Surrogate-model predictions

α-Al2O3, complex of tellurium at an oxygen site and an extra, interstitial hydrogen atom by estimated HSE06 -> neutral-state association energy 0.2 eV
monoclinic HfO2, Be on the Hf site beside Al in place of one Hf atom by ML-predicted HSE06 -> binding energy of the complex formed via Al_Hf(0) + Be_Hf(+1) → Al_Hf–Be_Hf(+1) 1.39 eV
4H-SiC, Al_Si-F_i pair by estimated HSE06 -> binding energy (positive if they attract) (between neutral defects) 2.75 eV
baddeleyite (ZrO2), interstitial O atom in the first coordination shell of Ca substituting for Zr by ML-estimated HSE06 -> fixed-charge binding energy for Ca_Zr(0) + O_i(0) → Ca_Zr–O_i(0) 1.4 eV